formula; symmetry; system; method; unrelaxed formation energy [eV]
hexagonal Mn4Si7Ni21Te5S28; P-6m2; neutral vacant sulfur site, S-rich; ML-DFT (r2SCAN); 3.21
tetragonal LiInTe2; I-42d; neutral vacant tellurium site, Te-rich; ML-r²SCAN+rVV10; 3.33
AlTlV2O7; C2/c; neutral Al vacancy, Al-rich; ML-DFT (r2SCAN); 15.0
rhombohedral Ba2Pt6GeB; R-3m; neutral vacant platinum site, Pt-rich; ML-DFT (r2SCAN); 1.35
hexagonal SrAl2Sb2; P63/mmc; neutral vacant aluminum site, Al-rich; ML-DFT (r2SCAN); 1.94
tetragonal CePtAl3; I4mm; neutral vacant aluminum site, Al-rich; ML-DFT (r2SCAN); 2.29
ZrMnBi2; Pnna; neutral Bi vacancy, Bi-rich; ML-DFT (r2SCAN); 1.95
cubic LuScHgTl; F-43m; neutral vacant lutetium site, Lu-rich; ML-DFT (r2SCAN); 1.30